Properties predicted by machine learning for known or invented materials (not first-principles results):

Ca4AgIn (I4/mcm) by ML-DFT (r2SCAN) => formation energy -0.31 eV/atom
monoclinic Ca3Ba2O5 (#4) by ML-DFT (r2SCAN) (remark: without LO-TO splitting) => highest zone-center phonon 516 cm-1
Si0.875Ge0.0625Sn0.0625/Si on Ge(110) by ML-HSE06+SOC (remark: this method failed a lab check) => electron barrier from the first layer into the second -0.12 eV
cubic Al7ScSb8 (#216), one aluminum and one scandium atom with their lattice sites swapped, charge: 0 by ML-r2SCAN+rVV10 => energy to exchange two nearby atoms -0.11 eV
amorphous Si11Sb33Te35Se21 (at.%) by ML-hybrid DFT (HSE06) (remark: a learned potential made the glass) => estimated gap without tail states 1.56 eV
tetragonal HfSiO4(110) deposited on trigonal ZrS2(0001) by ML-r2SCAN+rVV10 (remark: this method failed a lab check) => work of separation 0.26 J/m²
cubic palladium (#225), dilute Ba dopant by ML-DFT (r2SCAN) => heat of solution from its element 0.56 eV
SrP2O6 (P21/c) by ML-hybrid DFT (HSE06) => electronic permittivity 2.45